Task: estimate the ML-HSE06 result for Vac(F) in FInMoO4 (space group #12) (remark: further charges may be stable).
Answer: transition level ε(0/+) measured from the VBM 4.32 eV

Q: What does ML-DD-RSH-CAM give for Vac(Se) in HfOSe (space group #198) (remark: further charges may be stable)?
A: The transition level ε(0/+) measured from the VBM is 2.47 eV.

Q: What does ML-r2SCAN with HSE06 band edges give for Vac(Be) in BeF4Zn (space group #88) (remark: further charges may be stable)?
A: The transition level ε(0/+) measured from the VBM is 1.44 eV.

Q: What does ML-r2SCAN+rVV10 with HSE06 band edges give for Cu on Y's site in Y3InS6 (space group R3) (remark: further charges may be stable)?
A: The transition level ε(0/+) measured from the VBM is 0.61 eV.

Q: What does ML-HSE06 give for Fe on Ba's site in BaFeON (space group R32) (remark: further charges may be stable)?
A: The transition level ε(0/+) measured from the VBM is 0.87 eV.

Q: What does ML-HSE06 give for Ni(Sn) in SnO2 (stannic oxide) (space group #136) (remark: further charges may be stable)?
A: The transition level ε(0/+) measured from the VBM is 0.24 eV.

Task: estimate the ML-r2SCAN with HSE06 band edges result for Ba(i) in BaHfN2 (space group #166) (remark: further charges may be stable).
Answer: transition level ε(0/+) measured from the VBM 1.06 eV

Task: estimate the ML-HSE06 result for Te(Ra) in Ir2P2Ra (space group #154) (remark: further charges may be stable).
Answer: transition level ε(0/+) measured from the VBM 0.34 eV

Task: estimate the ML-r2SCAN+rVV10 with HSE06 band edges result for In(Cd) in ordered Hg0.5Cd0.5Te0.5Se0.5 (space group #160) (remark: further charges may be stable).
Answer: transition level ε(0/+) measured from the VBM 0.36 eV

Q: What does ML-HSE06 give for S(N) in Ba3NSb (space group #194) (remark: further charges may be stable)?
A: The transition level ε(0/+) measured from the VBM is 1.45 eV.

Task: estimate the ML-r2SCAN with HSE06 band edges result for Re on Zn's site in ZnMo2O7 (space group P21) (remark: further charges may be stable).
Answer: transition level ε(0/+) measured from the VBM 3.63 eV

Q: What does ML-r2SCAN+rVV10 with HSE06 band edges give for Al(Zn) in ordered Mg0.25Cd0.25Zn0.5Se (space group #121) (remark: further charges may be stable)?
A: The transition level ε(0/+) measured from the VBM is 2.42 eV.